- NbAlSr4O8 (P21/c): ML-r2SCAN mean electron effective mass 1.91 electron masses
- S (P4/n), (121) surface: ML-r²SCAN+rVV10 surface energy 0.16 J/m²
- (001)-oriented SnRh3P7 surface (P21/m), from the bulk band edges: ML-r2SCAN ionization potential 4.89 eV
- KTaO3(100) [Pm-3m]/Si(100) [Fd-3m] interface, lattice match 2: ML-r²SCAN+rVV10 (remark: this method failed a lab check) work of separation 1.08 J/m²
- Sr4OF6 (P42/nmc): ML-r²SCAN+rVV10 predicted band gap 4.59 eV
- Zr5Pb3 on GaN(10-10): ML-r²SCAN with HSE06 band edges (remark: this method failed a lab check) electron barrier 0.63 eV
- largely disordered La3Mo deposited on amorphous HfSiO4, with 7 O/nm² at the interface: ML-r2SCAN (remark: a learned potential made the glass; this method failed a lab check) effective work function 3.51 eV
- a-Si0.88Y0.12O1.94: ML-r2SCAN (remark: a learned potential made the glass) predicted gap with tail states 4.96 eV
- (0001)-oriented ordered HgPtSe1.5S1.5 surface (R-3): ML-r2SCAN ionization potential 5.56 eV
- CdSbS2Cl (Pnma), Sm on Cd's site, in the growth that favours it most: ML-r²SCAN with HSE06 band edges (remark: further charges may be stable) formation energy with Fermi level in mid gap 0.56 eV
- AlPtCa (P-62m): ML-r2SCAN predicted band gap 0.00 eV
- amorphous SiO2/HfO2 with a mixed-oxide dipole layer (75% B, 25% Dy): ML-r2SCAN (remark: a learned potential made the glass; this method failed a lab check; the HfO2 is largely crystalline) threshold shift -0.230 V
- GaCuS2 (P212121): ML-r2SCAN hole mass 1.19 m_e
- amorphous Hf64Sc32Bi4 oxynitride with 50% N: ML-r²SCAN+rVV10 (remark: a learned potential made the glass) Young's modulus 153 GPa
- Pt4YK (P-62m): ML-r2SCAN formation energy -0.69 eV per atom
- NiPrB4 (I4/mmm), praseodymium–boron anti-site defect pair, charge: 0: ML-r2SCAN energy to exchange two nearby atoms 8.00 eV
- a-Ge0.56Te0.22Sb0.22: ML-r²SCAN+D3 (remark: a learned potential made the glass) formation energy 0.03 eV/atom
- Rh10Ti2TaZr3 (I-4): ML-r2SCAN bulk modulus 214 GPa
- Sc impurity in W at T = 500 K: ML-r2SCAN free energy of segregation to grain boundaries -0.77 eV
- MgTiN2 (P3m1): ML-r²SCANh (remark: without LO-TO splitting) highest zone-center phonon frequency 716 cm⁻¹
- Lu5Si3 on a Cd2SeTe(001) substrate: ML-r2SCAN interface energy -0.85 J/m²
- MnZnSe2 (I-42d), H interstitial, optimal growth conditions for forming the defect: ML-r²SCAN with HSE06 band edges (remark: further charges may be stable) formation energy with Fermi level in mid gap 2.05 eV
- Cs2TiMo3O12 (C2), (110) surface, from the bulk band edges: ML-r2SCAN ionization potential 7.60 eV
- (0001)-oriented BaAs2V2O11 surface (R-3m): ML-r2SCAN adsorption energy of F by r2SCAN 1.75 eV
- interface between Ti(0001) and Sn-terminated SrSnO3(010): ML-r²SCAN+rVV10 with HSE06 band edges electron barrier 0.13 eV
- crystalline Zr3WC4 deposited on amorphous ZrO2: ML-r2SCAN (remark: a learned potential made the glass) unrelaxed work of separation 2.01 J/m²
- (10-1)-oriented Ga6S5Se surface (P-1): ML-r²SCAN+rVV10 surface energy 0.45 J/m²
- Mo2O11P2 (Pnma), O-site N: ML-r²SCAN with HSE06 band edges (remark: further charges may be stable) transition level above valence band (+1/0) 0.99 eV
- a-Se0.48Ge0.38As0.14: ML-HSE06 (remark: a learned potential made the glass) predicted gap without tail states 1.85 eV
- cryolite-type trisodium hexafluorochromate: ML-r²SCAN+U mean electron effective mass 13.6 electron masses
- (100)-oriented BaRb2I4 surface (Ibam), from the bulk band edges: ML-HSE06 ionization potential 6.30 eV
- interface of GaAsSb (Sb fraction 0.5625) with GaAsP (P fraction 0.5625) on a (110) GaP substrate: ML-HSE06 with spin–orbit coupling (remark: this method failed a lab check) hole barrier from the first layer into the second 1.16 eV